ML-r²SCAN+rVV10 predicts that bilayer YI3 (remark: this method failed a lab check) has a work of separation of 0.171 J/m².

ML-r²SCAN+rVV10 gives amorphous tin-antimony-selenium-sulfur (11 at.% Sn, 36 at.% Sb, 36 at.% Se and 17 at.% S) (remark: a learned potential made the glass) a formation energy of -0.21 eV/atom.

ML-r²SCAN predicts that Sr2BeN2 (space group C2/m) has a shear modulus of 24.7 GPa.

ML-r²SCAN gives Lu2GaAl4Si3 (space group P-4m2) a plasma frequency of 5.24 eV.

ML-r²SCAN predicts that Sc6WS12 (space group R-3) has a hole mass of 0.92 m_e.

ML-r²SCAN predicts that the (111) surface of Rh2ZnSnO6 (space group Ibca) has an ionization energy of 5.02 eV.

ML-r²SCAN gives Sc4Bi3Sb (space group P2/c) a predicted band gap of 0.00 eV.

an ML model of a dielectric-dependent hybrid+SOC predicts that the junction between KNbO3 and LaAl0.75Y0.25O3 grown on SrZr0.5Ti0.5O3(001) (remark: this method failed a lab check) has an electron barrier from the first layer into the second of 3.24 eV.

ML-r²SCAN gives GdB2C2 (space group P4/mbm) a phonon-limited resistivity at 300 K of 20.7 μΩ cm.

ML-r²SCAN with HSE06 band edges gives Zr vacancy in Hf7ZrO16 (space group P-1) (in the growth that favours it most) (remark: further charges may be stable) a formation energy with Fermi level in mid gap of 2.55 eV.

ML-r²SCAN+rVV10 predicts that a V(110) coating on TiC(001) (remark: this method failed a lab check) has a work of separation of 4.19 J/m².

ML-r²SCAN+rVV10 with HSE06 band edges predicts that CoGa(110) (Pm-3m) on a MgB9N(10-11) (R-3m) substrate (remark: this method failed a lab check) has an electron barrier of 1.22 eV.

ML-r²SCAN with hybrid band edges predicts that the a-Be0.6Si0.4O1.4/GaN interface (remark: a learned potential made the glass; this method failed a lab check) has an electron barrier of 3.80 eV.

ML-r²SCAN gives an amorphous SiO2–HfO2 dielectric stack incorporating a layer of Ba–Sn–O with cation fractions of 75% Ba and 25% Sn (remark: a learned potential made the glass; this method failed a lab check; the HfO2 is largely crystalline) a threshold shift of -1.099 V.

ML-r²SCAN+rVV10 with HSE06 band edges gives S-site F in ordered CdTe0.75S0.25 (space group Pmm2) (growth conditions giving the lowest defect formation energy) (remark: further charges may be stable) a formation energy with Fermi level in mid gap of 0.96 eV.

ML-r²SCAN gives ScZrC (space group P3m1) a predicted band gap of 0.00 eV.